Surrogate-model predictions

Crystal & Space group & Case & Functional & Result \\
\hline
silicon & - & extra Cu atom between lattice sites as a nearest neighbour of a single K atom replacing Si & ML-predicted HSE06 & energy released by the reaction K_Si(0) + Cu_i(+1) → K_Si–Cu_i(+1) 0.89 eV \\
zinc-blende ZnSe & - & interstitial Cr atom adjacent to Mg occupying one Zn site & ML-HSE06 & energy lowering upon pairing, Mg_Zn(0) + Cr_i(0) → Mg_Zn–Cr_i(0) 0.16 eV \\
alpha-quartz SiO2 & P3221 & N_O-Fe_i complex & ML-predicted HSE06 & binding energy associated with N_O(-1) + Fe_i(+1) → N_O–Fe_i(0) 2.04 eV \\
cubic Y2O3 & Ia-3 & Sc at a site normally held by Y directly beside an interstitial Mn atom & ML-predicted HSE06 & binding energy (positive if they attract) (Sc_Y(0) + Mn_i(+1) → Sc_Y–Mn_i(+1)) 0.42 eV \\
β-Si3N4 & P63/m & nearest-neighbor pair of Be replacing a Si atom and Al in place of one Si atom & estimated HSE06 & fixed-charge binding energy for Al_Si(0) + Be_Si(0) → Al_Si–Be_Si(0) 0.6 eV \\
monoclinic HfO2 & - & V_Hf-Cr_i pair & ML-HSE06 & association energy for v_Hf(-4) + Cr_i(+3) → v_Hf–Cr_i(-1) 5.46 eV \\
3C-SiC & F-43m & Cl in place of one C atom paired with a Li_i interstitial & surrogate HSE06 & binding energy (positive if they attract) (Fermi level at mid-gap) -0.91 eV \\
bixbyite In2O3 & Ia-3 & Li in place of one In atom beside C at an O site & estimated HSE06 & neutral binding energy 6.42 eV \\
monoclinic ZrO2 & - & Y at a site normally held by Zr and an interstitial Ni atom side by side & ML-estimated HSE06 & complex binding energy with E_F at the host's own trapped hole's level 0.39 eV \\
wurtzite GaN & - & single Mn atom replacing Ga as a nearest neighbour of one Na atom in an interstitial position & ML-HSE06 & energy released by the reaction Mn_Ga(0) + Na_i(+1) → Mn_Ga–Na_i(+1) 0.21 eV \\
hafnon, HfSiO4 & - & vacancy of Hf next to interstitial Na & estimated HSE06 & binding energy of the pair in charge state -1 3.25 eV \\
InGaZnO4 & P2/m & Lu on the In site next to a vacancy on the Zn site, an ordered alloy & ML-HSE06 & complex binding energy, Lu_In(0) + v_Zn(+1) → Lu_In–v_Zn(+1) -0.05 eV \\